InTaOBr2I2 (C2, #5); ML-r2SCAN+rVV10 shifted to the HSE06 gap; direct optical absorption onset E_onset at 1 μm⁻¹ 1.73 eV
ScCr3O9 (Cc); ML-r2SCAN+U shifted to the HSE06 gap; direct optical absorption onset E_onset at 1 μm⁻¹ 2.04 eV
CoGa2BiO6 (Pm); ML-r2SCAN+U shifted to the HSE06 gap; direct optical absorption onset E_onset at 1 μm⁻¹ 3.06 eV
Na3PuI6 (C2, #5); ML-r2SCAN+U shifted to the HSE06 gap; direct optical absorption onset E_onset at 1 μm⁻¹ 3.63 eV